# Learned estimates of DFT results for known or invented materials

Within ML-r2SCAN, Nb14Cu3SnPd42Pt4 (space group Amm2) is found to have an elastic modulus c33 of 299 GPa.

Tb8Y3ScTe12N4 (space group P1) was studied in ML-r2SCAN, where its largest longitudinal piezoelectric stress constant equals 0.3 C/m².

Nb2Ru2GaBi (space group I-42d) (at a temperature of 300 K) was studied in ML-r2SCAN, where its coherences' conductivity κ_C as a percentage of total lattice thermal conductivity equals 2.

Within ML-r²SCAN+U, Si2W2O7 (space group C2/m) is found to have a predicted volume deformation potential of the minimum direct band gap of -0.7 eV.

Within ML-r2SCAN, VSi2Ge2W3 (space group Pmm2) is found to have an atomisation energy per atom including spin-orbit effects of 5.7 eV per atom.

Within ML-r2SCAN, YRu11Si (space group Pmma) is found to have a magnetic moment of 0.00 Bohr magnetons per atom.

Y3SeO3 (space group R-3) was studied in ML-r²SCAN+rVV10, where its Debye sound velocity v_D equals 3.7 km/s.

SrZn4Zr6 (space group I-42m) was studied in ML-r2SCAN, where its reflectivity for light of wavelength 633 nm equals 55 %.